According to ML-r2SCAN+rVV10 with HSE06 band edges, a fcc Pb(111)/tetragonal CaHI(001) stack (remark: this method failed a lab check) has an electron barrier of 0.96 eV.

At the ML-r2SCAN+rVV10 with HSE06 band edges level, a fcc Au(100)/cubic SrS(100) stack (remark: this method failed a lab check) shows an electron barrier of 1.43 eV.

At the ML-r2SCAN+rVV10 with HSE06 band edges level, Pm-3m Ti3AlN(100) on F-43m GaSb(110) (remark: this method failed a lab check) shows an electron barrier of 0.47 eV.

According to ML-r2SCAN+rVV10 with HSE06 band edges, I4/mcm Cr5B3(112) on Pmc21 AlGaN2(110) [wurtzite (10-10)], fit 2 (remark: this method failed a lab check) has an electron barrier of 1.62 eV.

According to ML-r2SCAN+rVV10 with HSE06 band edges, P63/mmc TaS2(0001) on F-43m SiGe(110) (remark: this method failed a lab check) has an electron barrier of 0.45 eV.

At the ML-r2SCAN+rVV10 with HSE06 band edges level, an anti-ThCr2Si2-type La2BiO2(103)/trigonal SrMg2N2(10-11) stack (remark: this method failed a lab check) shows an electron barrier of 1.60 eV.

At the ML-r2SCAN+rVV10 with HSE06 band edges level, a cubic Ir(110)/chalcopyrite MgGeP2(100) stack (remark: this method failed a lab check) shows an electron barrier of 1.18 eV.

At the ML-r2SCAN+rVV10 with HSE06 band edges level, P-421c Pd4Se(110) on R3m InSe(0001) (remark: this method failed a lab check) shows an electron barrier of 0.19 eV.

At the ML-r2SCAN+rVV10 with HSE06 band edges level, a hexagonal Ti5Si3(10-10)/orthorhombic BaSiN2(010) stack (remark: this method failed a lab check) shows an electron barrier of 1.75 eV.

According to ML-r2SCAN+rVV10 with HSE06 band edges, a hexagonal V2AlC(0001)/cubic Sc4C3(100) stack, lattice match 2 (remark: this method failed a lab check) has an electron barrier of 0.65 eV.

At the ML-r2SCAN+rVV10 with HSE06 band edges level, a fcc Ag(111)/tetragonal CuGaS2(101) stack (remark: this method failed a lab check) shows an electron barrier of 1.19 eV.

At the ML-r2SCAN+rVV10 with HSE06 band edges level, a rhombohedral Pt2Te3(0001)/monoclinic HfO2(10-1) stack (remark: this method failed a lab check) shows an electron barrier of 3.08 eV.

At the ML-r2SCAN+rVV10 with HSE06 band edges level, Fm-3m LaMg3(111) on I41/amd LuVO4(110) (remark: this method failed a lab check) shows an electron barrier of 0.37 eV.

At the ML-r2SCAN+rVV10 with HSE06 band edges level, a hexagonal TaB2(0001)/rhombohedral Bi2Te2Se(0001) stack (remark: this method failed a lab check) shows an electron barrier of -0.77 eV.

According to ML-r2SCAN+rVV10 with HSE06 band edges, a hexagonal Re(10-10)/monoclinic SrNb2O6(101) stack (remark: this method failed a lab check) has an electron barrier of 0.42 eV.

At the ML-r2SCAN+rVV10 with HSE06 band edges level, Ccce AuSn4(001) on Amm2 La4O4Se3(100) (remark: this method failed a lab check) shows an electron barrier of 0.70 eV.

At the ML-r2SCAN+rVV10 with HSE06 band edges level, a C49 ZrSi2(001)/cubic Lu2O3(100) stack (remark: this method failed a lab check) shows an electron barrier of 1.88 eV.

According to ML-r2SCAN+rVV10 with HSE06 band edges, an orthorhombic Ru2Si(100)/L-Mg2NF(101) stack (remark: this method failed a lab check) has an electron barrier of 1.69 eV.

At the ML-r2SCAN+rVV10 with HSE06 band edges level, Fm-3m Cu(111) on R-3m MgCN2(01-12) (remark: this method failed a lab check) shows an electron barrier of 2.56 eV.

At the ML-r2SCAN+rVV10 with HSE06 band edges level, a delafossite PtCoO2(01-12)/monoclinic BiSe2(100) stack (remark: this method failed a lab check) shows an electron barrier of 0.43 eV.

According to ML-r2SCAN+rVV10 with HSE06 band edges, a β′-TaRu(101)/orthorhombic Sr2PdO3(001) stack (remark: this method failed a lab check) has an electron barrier of 0.52 eV.

At the ML-r2SCAN+rVV10 with HSE06 band edges level, a η′-Cu6Sn5(001)/tetragonal InGaSb2(100) [zincblende (110)] stack (remark: this method failed a lab check) shows an electron barrier of 0.06 eV.

At the ML-r2SCAN+rVV10 with HSE06 band edges level, a B2 TbMg(100)/orthorhombic MoO3(100) stack (remark: this method failed a lab check; 4f levels left out) shows an electron barrier of 0.15 eV.

According to ML-r2SCAN+rVV10 with HSE06 band edges, a hexagonal AuSn(10-10)/cubic Li2Se(111) stack (remark: this method failed a lab check) has an electron barrier of 2.11 eV.

At the ML-r2SCAN+rVV10 with HSE06 band edges level, a fcc Cu(100)/rhombohedral B6P(10-11) stack, lattice match 2 (remark: this method failed a lab check) shows an electron barrier of 1.62 eV.

According to ML-r2SCAN+rVV10 with HSE06 band edges, a bcc V(110)/rhombohedral Ca2Pt3O8(0001) stack (remark: this method failed a lab check) has an electron barrier of 1.17 eV.

According to ML-r2SCAN+rVV10 with HSE06 band edges, Fm-3m LaS(100) on Fd-3m ZnAl2S4(100) (remark: this method failed a lab check) has an electron barrier of 0.67 eV.

At the ML-r2SCAN+rVV10 with HSE06 band edges level, a tetragonal Hf2Si(001)/ferroelectric orthorhombic HfO2(100) stack (remark: this method failed a lab check) shows an electron barrier of 1.51 eV.

At the ML-r2SCAN+rVV10 with HSE06 band edges level, Pnma SrRuO3(010) on R3m RbIO3(11-20) (remark: this method failed a lab check) shows an electron barrier of 0.83 eV.

At the ML-r2SCAN+rVV10 with HSE06 band edges level, a TiSi2(010) [Cmcm]/tetragonal CaO2(001) stack (remark: this method failed a lab check) shows an electron barrier of 3.09 eV.

According to ML-r2SCAN+rVV10 with HSE06 band edges, a marcasite-type NiSb2(110)/tetragonal CaHCl(001) stack (remark: this method failed a lab check) has an electron barrier of 2.42 eV.

According to ML-r2SCAN+rVV10 with HSE06 band edges, a cubic LaMg(100)/tetragonal InGaAs2(100) [zincblende (110)] stack, lattice match 4 (remark: this method failed a lab check) has an electron barrier of 0.04 eV.